Values estimated by a neural network:

Q: What does ML-DFT (r2SCAN) give for CrW2Mo2O15 in #160?
A: The energy separation between the two highest valence bands is 0.004 eV.

Q: What does ML-r²SCAN+rVV10 give for NaRb2HS in #123?
A: The energy separation between the two highest valence bands is 0.009 eV.

Task: estimate the ML-DFT (r2SCAN) result for Zn4SiS6 in #9.
Answer: energy separation between the two highest valence bands 0.013 eV

Task: estimate the ML-DFT (r2SCAN) result for MgHo2Se4 in #3.
Answer: energy separation between the two highest valence bands 0.036 eV

Task: estimate the ML-r²SCAN+rVV10 result for LiTl3Br4 in I-42m.
Answer: energy separation between the two highest valence bands 0.327 eV

Q: What does ML-r²SCAN+rVV10 give for C10H9BrAs2O3 in #2?
A: The energy separation between the two highest valence bands is 0.030 eV.

Q: What does ML-r²SCAN+rVV10 give for Rb6H4Se in #63?
A: The energy separation between the two highest valence bands is 0.003 eV.

Q: What does ML-DFT (r2SCAN) give for C17H9ClN2O2 in #2?
A: The energy separation between the two highest valence bands is 0.073 eV.

Task: estimate the ML-r²SCAN+rVV10 result for Ga8Ag2GeP6Se7 in #14.
Answer: energy separation between the two highest valence bands 0.007 eV

Q: What does ML-DFT (r2SCAN) give for Th2Ni2InBi in I-42d?
A: The energy separation between the two highest valence bands is 0.005 eV.

Q: What does ML-r²SCAN+rVV10 give for Sn4H2ClF6N3O in #2?
A: The energy separation between the two highest valence bands is 0.125 eV.

Q: What does ML-r²SCAN+rVV10 give for C4H5O4NS in #24?
A: The energy separation between the two highest valence bands is 0.010 eV.

Task: estimate the ML-r²SCAN+rVV10 result for RbNa2BiO3 in P213.
Answer: energy separation between the two highest valence bands 0.000 eV

Task: estimate the ML-r²SCAN+rVV10 result for CuInSn2SiN4 in #4.
Answer: energy separation between the two highest valence bands 0.236 eV

Task: estimate the ML-r²SCAN+rVV10 result for C11H13BrO4 in #2.
Answer: energy separation between the two highest valence bands 0.043 eV

Task: estimate the ML-r²SCAN+rVV10 result for NH4HCr2O7 in #14.
Answer: energy separation between the two highest valence bands 0.000 eV